Estimated by a model fitted to DFT

- α-tin monoxide, arsenic–cobalt complex (As<sub>Sn</sub>–Co<sub>i</sub>): ML-predicted HSE06 hybrid DFT binding energy of the complex (positive means attraction) for neutral pair from neutral constituents 0.98 eV
- disilicon dinitride oxide (Si<sub>2</sub>N<sub>2</sub>O) (No. 36), magnesium–phosphorus complex (MgSi–PSi): surrogate HSE06 hybrid DFT binding energy of the complex (positive means attraction) for Fermi energy at the valence band edge 0.28 eV
- ordered Hf<sub>0.5</sub>Zr<sub>0.5</sub>O<sub>2</sub> (No. 7), tantalum–chromium complex (Ta<sub>Hf</sub>–Cr<sub>i</sub>), chemically ordered alloy: ML-predicted HSE06 hybrid DFT binding energy of the complex (positive means attraction) for Fermi energy at mid-gap 0.01 eV
- CuAu-I ordered In<sub>0.5</sub>Ga<sub>0.5</sub>As, molybdenum–manganese complex (Mo<sub>In</sub>–Mn<sub>i</sub>), chemically ordered alloy: ML-estimated HSE06 hybrid DFT binding energy of the complex (positive means attraction) for (Mo<sub>In</sub>–Mn<sub>i</sub>)<sup>+</sup> formed from Mo<sub>In</sub><sup>+</sup> + Mn<sub>i</sub><sup>0</sup> 0.42 eV
- cubic diamond (carbon), arsenic–nitrogen complex (As<sub>C</sub>–N<sub>i</sub>): ML-estimated HSE06 hybrid DFT binding energy of the complex (positive means attraction) for (As<sub>C</sub>–N<sub>i</sub>)<sup>2+</sup> formed from As<sub>C</sub><sup>+</sup> + N<sub>i</sub><sup>+</sup> -0.88 eV
- beta-gallium(III) oxide (No. 12), calcium–strontium complex (CaGa–SrGa): ML-predicted HSE06 hybrid DFT binding energy of the complex (positive means attraction) for Fermi energy at the conduction band edge -0.37 eV
- fluorite calcium fluoride, bromine–hydrogen complex (Br<sub>F</sub>–H<sub>i</sub>): ML-estimated HSE06 hybrid DFT binding energy of the complex (positive means attraction) for (Br<sub>F</sub>–H<sub>i</sub>)<sup>-</sup> formed from Br<sub>F</sub><sup>0</sup> + H<sub>i</sub><sup>-</sup> 0.34 eV
- h-BN (P63/mmc), C on N's site next to Mg on B's site: ML-HSE06 hybrid DFT binding energy of the complex (positive means attraction) for (C<sub>N</sub>–Mg<sub>B</sub>)<sup>+</sup> formed from C<sub>N</sub><sup>0</sup> + Mg<sub>B</sub><sup>+</sup> 1.3 eV
- rhombohedral LAO, nitrogen–carbon complex (N<sub>O</sub>–C<sub>i</sub>): surrogate HSE06 hybrid DFT binding energy of the complex (positive means attraction) for (N<sub>O</sub>–C<sub>i</sub>)<sup>7+</sup> formed from N<sub>O</sub><sup>3+</sup> + C<sub>i</sub><sup>4+</sup> -1.23 eV
- monoclinic zirconium dioxide, iodine–hydrogen complex (I<sub>O</sub>–H<sub>i</sub>): estimated HSE06 hybrid DFT binding energy of the complex (positive means attraction) for neutral pair from neutral constituents 2.43 eV
- hafnon (hafnium silicate), carbon–vacancy complex (CO–VSi): ML-estimated HSE06 hybrid DFT binding energy of the complex (positive means attraction) for (C<sub>O</sub>–V<sub>Si</sub>)<sup>5+</sup> formed from C<sub>O</sub><sup>6+</sup> + V<sub>Si</sub><sup>-</sup> 7.69 eV
- wurtzite ZnO (P63mc), In on Zn's site next to P on O's site: ML-predicted HSE06 hybrid DFT binding energy of the complex (positive means attraction) for Fermi energy at the conduction band edge 0.8 eV
- alpha-quartz silica (No. 154), iron–zirconium complex (FeSi–ZrSi): ML-estimated HSE06 hybrid DFT binding energy of the complex (positive means attraction) for (Fe<sub>Si</sub>–Zr<sub>Si</sub>)<sup>+</sup> formed from Fe<sub>Si</sub><sup>+</sup> + Zr<sub>Si</sub><sup>0</sup> 0.33 eV
- monoclinic hafnia (No. 14), arsenic–silicon complex (AsHf–SiHf): ML-HSE06 hybrid DFT binding energy of the complex (positive means attraction) for (As<sub>Hf</sub>–Si<sub>Hf</sub>)<sup>3-</sup> formed from As<sub>Hf</sub><sup>-</sup> + Si<sub>Hf</sub><sup>2-</sup> 0.61 eV
- wurtzite beryllium oxide (No. 186), carbon–phosphorus complex (CO–PO): estimated HSE06 hybrid DFT binding energy of the complex (positive means attraction) for (C<sub>O</sub>–P<sub>O</sub>)<sup>3+</sup> formed from C<sub>O</sub><sup>2+</sup> + P<sub>O</sub><sup>+</sup> 2.34 eV
- hexagonal La2O3 (P-3m1), Ba on La's site next to Be on La's site: estimated HSE06 hybrid DFT binding energy of the complex (positive means attraction) for (Ba<sub>La</sub>–Be<sub>La</sub>)<sup>4-</sup> formed from Ba<sub>La</sub><sup>-</sup> + Be<sub>La</sub><sup>3-</sup> -0.05 eV
- zinc blende ZnS, barium–fluorine complex (BaZn–FS): ML-HSE06 hybrid DFT binding energy of the complex (positive means attraction) for (Ba<sub>Zn</sub>–F<sub>S</sub>)<sup>+</sup> formed from Ba<sub>Zn</sub><sup>0</sup> + F<sub>S</sub><sup>+</sup> 0.92 eV
- Cu2O (Pn-3m), B on Cu's site next to Ga on Cu's site: ML-estimated HSE06 hybrid DFT binding energy of the complex (positive means attraction) for Fermi energy at the valence band edge -1.45 eV
- indium phosphide (InP), scandium–silicon complex (ScIn–SiIn): surrogate HSE06 hybrid DFT binding energy of the complex (positive means attraction) for Fermi energy at the conduction band edge -0.01 eV
- gallium antimonide (GaSb), vacancy–nitrogen complex (V<sub>Ga</sub>–N<sub>i</sub>): ML-HSE06 hybrid DFT binding energy of the complex (positive means attraction) for neutral pair from neutral constituents 1.57 eV
- rutile SnO2 (P42/mnm), Ba on Sn's site next to Mn on Sn's site: ML-HSE06 hybrid DFT binding energy of the complex (positive means attraction) for Fermi energy at the conduction band edge 0.02 eV
- 2H-MoS2 (P63/mmc), Li on Mo's site next to Nb on Mo's site: ML-predicted HSE06 hybrid DFT binding energy of the complex (positive means attraction) for neutral pair from neutral constituents 0.4 eV
- zinc-blende GaAs (F-43m), Na on Ga's site next to Se on As's site: surrogate HSE06 hybrid DFT binding energy of the complex (positive means attraction) for neutral pair from neutral constituents 2.11 eV
- gallium nitride (GaN), sodium–sodium complex (Na<sub>i</sub>–Na<sub>i</sub>): ML-estimated HSE06 hybrid DFT binding energy of the complex (positive means attraction) for (Na<sub>i</sub>–Na<sub>i</sub>)<sup>2+</sup> formed from Na<sub>i</sub><sup>+</sup> + Na<sub>i</sub><sup>+</sup> -0.31 eV